Machine-learning estimates, not calculations

disilicon dinitride oxide (space group Cmc2_1), lithium interstitial adjacent to a beryllium dopant on a silicon site (Li_i–Be_Si); surrogate HSE06; binding energy of the complex (positive means attraction) for Be_Si⁰ + Li_i¹⁺ -> (Be_Si–Li_i)¹⁺: 0.78 eV
wurtzite GaN (space group P63mc), Be on Ga's site next to Lu on Ga's site; surrogate HSE06; binding energy of the complex (positive means attraction) for neutral defects: 0.31 eV
SiGe (space group F-43m), Pd migration by the interstitial mechanism, ordered zinc-blende, charge +1; estimated HSE06; migration barrier: 0.33 eV
IGZO (space group P2/m), lithium dopant on a gallium site adjacent to a beryllium dopant on a zinc site (LiGa–BeZn), modeled as an ordered alloy; ML-predicted HSE06 (remark: shallow levels aren't counted); E(2−/1−) - E_VBM: 1.31 eV
2H-molybdenum(IV) sulfide, gallium dopant on a sulfur site adjacent to a calcium dopant on a molybdenum site (GaS–CaMo); surrogate HSE06 (remark: shallow levels aren't counted); E(1−/0) - E_VBM: 0.51 eV
fluorite calcium fluoride, titanium dopant on a calcium site adjacent to a titanium dopant on a calcium site (TiCa–TiCa); estimated HSE06; binding energy of the complex (positive means attraction) for Ti_Ca²⁺ + Ti_Ca²⁺ -> (Ti_Ca–Ti_Ca)⁴⁺: -0.85 eV
HfSiO4 (space group I41/amd), Mo on Hf's site next to Sn on Si's site; surrogate HSE06; binding energy of the complex (positive means attraction) for Mo_Hf²⁺ + Sn_Si⁰ -> (Mo_Hf–Sn_Si)²⁺: 0.17 eV
alpha-quartz silicon dioxide, nitrogen interstitial adjacent to a beryllium dopant on a silicon site (N_i–Be_Si); ML-estimated HSE06 (remark: shallow levels aren't counted); E(1+/2+) - E_VBM: 0.49 eV
wurtzite AlN (space group P63mc), B on Al's site next to interstitial Co; ML-predicted HSE06; binding energy of the complex (positive means attraction) for B_Al⁰ + Co_i²⁺ -> (B_Al–Co_i)²⁺: 1.01 eV
wurtzite zinc(II) oxide (space group P6_3mc), sulfur dopant on an oxygen site adjacent to a hafnium dopant on a zinc site (SO–HfZn); ML-HSE06; binding energy of the complex (positive means attraction) for Hf_Zn²⁺ + S_O⁰ -> (Hf_Zn–S_O)²⁺: -0.25 eV
monoclinic hafnium dioxide, native oxygen interstitial adjacent to a lanthanum dopant on a hafnium site (O_i–La_Hf); surrogate HSE06; binding energy of the complex (positive means attraction) for neutral defects: 1.09 eV
4H-SiC (space group P63mc), Au on C's site next to a vacancy of C; ML-estimated HSE06; binding energy of the complex (positive means attraction) for Au_C¹⁻ + v_C²⁺ -> (Au_C–v_C)¹⁺: 2.87 eV
fluorite CeO2, Cu substitutional on Ce next to a N substitutional on O; surrogate HSE06; binding energy of the complex (positive means attraction) for neutral defects: 3.47 eV
rock-salt magnesia, native magnesium interstitial adjacent to a nickel dopant on a magnesium site (Mg_i–Ni_Mg); ML-HSE06 (remark: shallow levels aren't counted); E(2+/3+) - E_VBM: 0.22 eV
h-boron nitride, strontium dopant on a boron site adjacent to a beryllium dopant on a boron site (SrB–BeB); ML-estimated HSE06 (remark: shallow levels aren't counted); E(2−/1−) - E_VBM: 3.63 eV
lanthanum aluminum oxide (space group R-3c), germanium hopping between interstitial positions, rhombohedral, doubly positive; surrogate HSE06; migration barrier: 1.46 eV
HZO (space group Pc), nitrogen interstitial adjacent to a lanthanum dopant on a zirconium site (N_i–La_Zr), modeled as an ordered alloy; surrogate HSE06; binding energy of the complex (positive means attraction) for La_Zr¹⁻ + N_i³⁺ -> (La_Zr–N_i)²⁺: 0.89 eV
β-gallia (space group C2/m), phosphorus dopant on an oxygen site adjacent to a fluorine dopant on an oxygen site (PO–FO); ML-HSE06; binding energy of the complex (positive means attraction) for F_O¹⁺ + P_O³⁺ -> (F_O–P_O)⁴⁺: -0.7 eV
C-type yttrium(III) oxide, iron interstitial adjacent to a strontium dopant on an yttrium site (Fe_i–Sr_Y); surrogate HSE06; binding energy of the complex (positive means attraction) for Sr_Y¹⁻ + Fe_i³⁺ -> (Sr_Y–Fe_i)²⁺: 1.13 eV
zirconium oxide (space group P4_2/nmc), tungsten hopping between interstitial positions, tetragonal, doubly positive; ML-estimated HSE06; migration barrier: 2.31 eV
ZnTe (space group F-43m), P migration by the interstitial mechanism, zinc-blende, charge -1; ML-r2SCAN; migration barrier: 0.8 eV
2H-tungsten diselenide (space group P6_3/mmc), sodium dopant on a tungsten site adjacent to a barium dopant on a tungsten site (NaW–BaW); estimated HSE06 (remark: shallow levels aren't counted); E(1−/0) - E_VBM: 0.36 eV
hexagonal La2O3 (space group P-3m1), Fe on La's site next to Se on O's site; ML-predicted HSE06; binding energy of the complex (positive means attraction) for Fe_La⁰ + Se_O⁰ -> (Fe_La–Se_O)⁰: 1.11 eV
theta-aluminium oxide, magnesium dopant on an aluminum site adjacent to a magnesium dopant on an aluminum site (MgAl–MgAl); estimated HSE06; binding energy of the complex (positive means attraction) for Mg_Al¹⁻ + Mg_Al⁰ -> (Mg_Al–Mg_Al)¹⁻: 0.25 eV